formula; space group; theory; result
Y7Mn8TiTe8O48; #2; ML-r2SCAN+U; hole mass 10.9 m_e
NaLi4ScPa6O15F8; P-1; ML-r2SCAN; hole mass 3.19 m_e
P5H15N18F13; #2; ML-r2SCAN+rVV10; hole mass 12.5 m_e
Ba3P3O10Cl; C2/c; ML-r2SCAN; hole mass 9.6 m_e
CaTi(VO4)2; P-3m1; ML-r2SCAN; hole mass 2.19 m_e
RbNiCl3; P63/mmc; ML-r2SCAN+U; hole mass 3.24 m_e
Mg4InAs3O12; #2; ML-r2SCAN; hole mass 6.6 m_e
barium palladium iridium oxide BaPdIrO6; #149; ML-r2SCAN; hole mass 6.5 m_e
GdLuMgSiO6; #20; ML-r2SCAN; hole mass 3.5 m_e
Si3AgAs3P2Se9; #8; ML-r2SCAN+rVV10; hole mass 1.21 m_e
K2TcBr2Cl4; #12; ML-r2SCAN+rVV10; hole mass 2.90 m_e
LiCd2AtO6; #12; ML-r2SCAN; hole mass 3.07 m_e
sodium thallium bromide Na5Tl3Br8; #166; ML-r2SCAN; hole mass 0.97 m_e
cesium calcium bromide CsCa2Br5; #71; ML-r2SCAN+rVV10; hole mass 2.76 m_e
C4H14Br2N2NiO6; #14; ML-r2SCAN+U+rVV10; hole mass 6.7 m_e
cesium rubidium bismuth fluoride CsRbBiF6; #163; ML-r2SCAN; hole mass 16.2 m_e
LiWO2(PO4); #33; ML-r2SCAN; hole mass 5.8 m_e
La2H16C18S3N4; #2; ML-r2SCAN+rVV10; hole mass 5.9 m_e
DyCrTeMo2O11; #163; ML-r2SCAN+U; hole mass 11.1 m_e
NaAu(IO3)4; #4; ML-r2SCAN; hole mass 10.4 m_e
RbNbO2F2; P21/m; ML-r2SCAN; hole mass 4.1 m_e
scandium indium selenide Sc3InSe6; #33; ML-r2SCAN+rVV10; hole mass 0.89 m_e
NaLiCO3; #1; ML-r2SCAN; hole mass 8.0 m_e
BiGd3O6; P21/c; ML-r2SCAN; hole mass 1.84 m_e
Na3Hf2Fe3PdO12; P21/m; ML-r2SCAN, averaged at 300 K, over all directions; mean hole mass 3.23 mₑ
SmGdH2Se2; #187; ML-r2SCAN; hole mass 0.44 m_e
ordered SnSe0.25S0.75; #146; ML-r2SCAN+rVV10; hole mass 0.70 m_e
BaNi(SO4)2; #15; ML-r2SCAN+U; hole mass 7.6 m_e
Cs8AuTl3In8; R-3c; ML-r2SCAN; hole mass 1.69 m_e
BaAg2SiTeS3; #8; ML-r2SCAN+rVV10; hole mass 0.49 m_e
YCrCuSnP2O10; #2; ML-r2SCAN+U; hole mass 20.8 m_e
calcium vanadium oxide Ca4V3O7; #71; ML-r2SCAN+U; hole mass 8.1 m_e